Cs4 Nb1 S3 Sb1 (space group R3m), N on the S site, in the growth regime where the defect forms most readily by ML-r2SCAN+rVV10 with HSE06 band edges (remark: further charges may be stable) -> ΔHf (EF = E_VBM + Eg/2) 1.9 eV
Ca2NiTe4O10Cl2 (space group P-1) by ML-r2SCAN+U -> E_form -1.8 eV atom⁻¹